Machine-learning estimates, not calculations

| formula | space group | system | functional | remark | result |
|---|---|---|---|---|---|
| alpha-aluminum(III) oxide | R-3c | Re_Al-V_O | estimated HSE06 | - | E_b (n-type limit, E_F = E_c, energy cost of separating the pair) 2.33 eV |
| zinc-blende indium monophosphide | F-43m | Ga_In-Si_In | ML-HSE06 | - | E_b (neutral defects, energy cost of separating the pair) -0.04 eV |
| hafnium zirconate (HfZrO4) | Pc | Si_Zr-Ta_Hf, an ordered alloy | ML-predicted HSE06 | shallow levels aren't counted | (2-/-) double acceptor level above the valence band 5.16 eV |
| alpha-quartz silicon(IV) oxide | - | defect pair of a Ca dopant on a Si site and a vanadium interstitial | ML-predicted HSE06 | shallow levels aren't counted | (+/2+) double donor level above the valence band 0.75 eV |
| ordered crystalline indium gallium zinc oxide | - | Ta diffusing interstitially, q=+1 | surrogate r2SCAN | - | migration barrier 1.08 eV |
| C-type scandium sesquioxide | - | Nb_Sc-Ta_Sc | estimated HSE06 | shallow levels aren't counted | (+/2+) double donor level above the valence band 4.4 eV |
| C | Fd-3m | Lu on C's site next to interstitial vanadium (V, which isn't a vacancy) | estimated HSE06 | shallow levels aren't counted | (2+/3+) triple donor level above the valence band 0.14 eV |
| polar orthorhombic hafnium(IV) oxide | - | N diffusing interstitially, q=-3 | ML-estimated r2SCAN | - | migration barrier 1.31 eV |
| 3C-carborundum | - | W diffusing interstitially, q=+2 | estimated HSE06 | - | migration barrier 2.39 eV |
| β-trisilicon tetranitride | - | vanadium diffusing interstitially, q=+3 | ML-predicted r2SCAN | - | migration barrier 0.72 eV |
| zinc-blende gallium monophosphide | - | Sb diffusing interstitially, q=+1 | ML-estimated HSE06 | - | migration barrier 0.94 eV |
| zircon-type hafnium(IV) silicate | - | Mg_Hf-Sc_Hf | ML-HSE06 | - | E_b (p-type limit, E_F = E_v, energy cost of separating the pair) 0.32 eV |